Ac1 Ir1 K2 O6 (C2/m, monoclinic) / ML-DFT (r2SCAN) / ω_p 1.01 eV
Co3 P5 (P4/mmm, tetragonal) / ML-DFT (r2SCAN) / ω_p 3.69 eV
Fe1 Ru4 Ta5 (P4/mmm, tetragonal) / ML-DFT (r2SCAN) / ω_p 4.20 eV
Cr2 F8 Tl1 (C2/m, monoclinic) / ML-r2SCAN+U / ω_p 1.07 eV
SrSb7Mo9 (P4/mmm) / an ML model of the bands' velocities (r2SCAN, with PBEsol's spin-orbit correction) / plasma energy ħω_p (r2SCAN) 2.76 eV
Ba2In3Ni9SnB3 (Cm) / ML-DFT (r2SCAN) / ω_p 2.98 eV
Ba1 Pt1 Sr1 (F-43m, cubic) / ML-DFT (r2SCAN) / ω_p 2.15 eV
Sn1 Y1 Zr1 (P4/nmm, tetragonal) / ML-DFT (r2SCAN) / ω_p 2.73 eV